Rough figures, taken from calculations and perturbed at random.

The value we adopt for the approximate r2SCAN energy of segregation to the interface from within AlAs of Cu as an interstitial at the interface of AlAs on GaAs(001) (1.56×10¹⁴ per cm²) is 0.01 eV.
For As substituting for Si on the film side of the interface between Si and amorphous Ti₀.₅₀Si₀.₅₀ (sample 15, site 4, coordinated by 6 Ti and 2 Si), the ΔSBH for electrons at the approximate r²SCAN (VASP, relaxed) level of theory is -0.1 eV.
Turning to the Zr(0001)/1L SnS₂ contact (remark: the sheet didn't stay whole), the approximate r²SCAN+rVV10 unrelaxed interfacial cleavage energy amounts to 8.37 J/m2.
Evaluating the energy of segregation to the interface from within GaAs for substitutional Cd on the Al or Ga site at the AlAs/GaAs(001) heterointerface (1.56×10¹⁴ per cm²) with approximate r2SCAN gives 0.04 eV.
Approximate PBE0 transition level ε(3-/4-) measured from the VBM for the Ca-Ge pair (CaY–GeY) in cubic Y₂O₃ (remark: some electrons of Ca_Y–Ge_Y(-3) may be the host's own; some electrons of Ca_Y–Ge_Y(-4) may be the host's own): 6.0 eV.
For HfO₂ with a Sr₃Ca overlayer (remark: a learned potential made the glass), the work of separation with slabs frozen at the interface geometry expected from approximate r2SCAN is about 2.10 J/m2.
Turning to Pmc21 AlGaN2(010) [wurtzite (10-10)] on P4/nmm LaCuOSe(101), the approximate r²SCAN+rVV10 with HSE06 band edges conduction-band edge of AlGaN₂ above that of LaCuOSe amounts to about 0.12 eV.
For Sc on Hf's site next to Ta on Hf's site in HfO2 (Pca21), the approximate HSE06 metastable transition level ε(2-/3-) measured from the VBM is about 5.64 eV.
Based on approximate r²SCAN with HSE06 band edges, the Schottky barrier Φp for AuGa on 6H-SiC(0001) (remark: this method failed its lab check) is estimated at about 1.3 eV.
Using approximate r2SCAN, we find that the ΔE_seg (deepest site) for a solid solution of calcium in tantalum at a temperature of 900 K is about -1.79 eV.
Within approximate HSE06, the metastable transition level ε(2-/3-) measured down from the CBM for the Ga-Sc pair (GaHf–ScHf) in HfZrO₄ (Pc, No. 7, an ordered alloy) comes to about 0.6 eV.
Approximate HSE06 | vacancy-mediated Mg diffusion on the Sc sublattice in Sc₂O₃ (Ia-3, No. 206, bixbyite, q=-4) (remark: The guest and the vacancy have formal charges of one sign, so they may repel, and be kept together only by the definition) | migration barrier in all three dimensions | 2.22 eV
The entry for Cᵢ migration in BAs (F-43m, No. 216, zinc-blende, q=-2) records the approximate HSE06 migration barrier at least along [0 0 1] as about 1.68 eV.
[approximate r²SCAN with HSE06 band edges] The Schottky barrier Φp for AgZn/3C-SiC(001) (remark: this method failed its lab check) is 1.82 eV.
For the Al-Cu pair (AlZn–CuZn) in zincite (ZnO), the complex binding energy (positive = bound) for neutral defects expected from approximate HSE06 is about -0.21 eV.
The approximate r2SCAN number for the band offset shift (Si₀.₇₅Ge₀.₂₅ − Si) of tin occupying Ge or Si lattice sites at the interface of Si₀.₇₅Ge₀.₂₅ on (001)-oriented silicon (0.42×10¹⁴ per cm²) (remark: the alloy is an ordered stand-in) is about 0.02 eV.
Property: band alignment shift δ(E_Ge − E_Si); system: O as an interstitial at the interface of Ge on Si(001) (0.84×10¹⁴ per cm²) (remark: a nearly equal site gives another shift); approximate r2SCAN value: 0.0 eV.
